{"compound": "Hf3Sc6Fe2MoRh12", "space_group": "P4mm, tetragonal", "method": "ML-DFT (r2SCAN)", "T_vis of a 10 nm film [%]": 28.9}
{"compound": "NiAuGa4", "space_group": "P21/c, monoclinic", "method": "ML-DFT (r2SCAN)", "reflectance at a wavelength of 450 nm [%]": 65.0}
{"compound": "K2BiInBr6", "space_group": "R3, rhombohedral", "method": "ML-r²SCAN+rVV10", "ab-plane effective electron mass [mₑ]": 0.96}
{"compound": "Pnma SnSe(100) on Fm-3m PbSe(111)", "method": "ML-r²SCAN+rVV10 with HSE06 band edges", "conduction band discontinuity ΔEc (positive if higher in SnSe) [eV]": 0.14}
{"compound": "AgAlGeSe4", "space_group": "I-4, tetragonal", "method": "ML-r²SCAN+rVV10 and r²SCAN", "largest shear component of the piezoelectric strain tensor [pC/N]": 8.0}
{"compound": "HfGe2VN", "space_group": "P4/mmm", "method": "ML-DFT (r2SCAN)", "L*": 78.5}
{"compound": "GaSb/In0.5Al0.4375Ga0.0625As heterojunction on a (001) GaAs substrate", "method": "ML-HSE06 with spin–orbit coupling", "predicted bandgap of In0.5Al0.4375Ga0.0625As [eV]": 1.39}
{"compound": "AgLiCdGeS4", "space_group": "I-4, tetragonal", "system": "300 K", "method": "ML-DFT (r2SCAN)", "κL [W m-1 K-1]": 1.59}
{"compound": "amorphous Ga22.3Na11.6In10.7O55.4", "method": "ML-r²SCAN with HSE06's shift", "remark": "a learned potential made the glass; this method failed a lab check", "n (λ = 633 nm)": 1.876}
{"compound": "ZnGa2SnAs4", "space_group": "I-42m, tetragonal", "system": "V_As, Δμ at the growth limit of lowest defect ΔHf", "method": "ML-r²SCAN with HSE06 band edges", "remark": "further charges may be stable", "E_form at the VBM (q = 0) [eV]": 2.12}
{"compound": "Mg4RhIn", "space_group": "F-43m, cubic", "method": "ML-DFT (r2SCAN)", "Pugh ratio (K/G)": 2.09}
{"compound": "P-62m Pd2Ge(11-21) on I41md TaAs(101)", "method": "ML-r²SCAN+rVV10", "contact potential difference (CPD) [eV]": 0.33}